# Properties predicted by machine learning for materials that may not exist (not calculations)

yttrium hafnium titanium oxide Y2HfTi2O9 [C2/c, No. 15]
functional: ML-r²SCAN
electronic contribution to the dielectric constant from r2SCAN: 4.84

barium strontium beryllium oxide BaSrBe6O8 [Immm, No. 71]
functional: ML-r²SCANh
clamped-ion dielectric permittivity ε(∞): 3.07

strontium calcium copper oxide SrCaCu2O4 [Amm2, No. 38]
functional: ML-HSE
clamped-ion dielectric permittivity ε(∞): 4.37

K3Y3H4F8 [P21]
functional: ML-HSE
clamped-ion dielectric permittivity ε(∞): 2.41

Ba2P2O7 [P-1, No. 2]
functional: ML-r²SCAN
clamped-ion dielectric permittivity ε(∞): 2.76

SnTeO5 [P21/c, No. 14]
functional: ML-r²SCAN
electronic contribution to the dielectric constant from r2SCAN: 4.07

BiGaCa2CsCl5 [P21, No. 4]
functional: ML-r²SCAN
electronic contribution to the dielectric constant from r2SCAN: 3.72

gallium hafnium oxide Ga4HfO8 [C2/m, No. 12]
functional: ML-r²SCANh
clamped-ion dielectric permittivity ε(∞): 3.52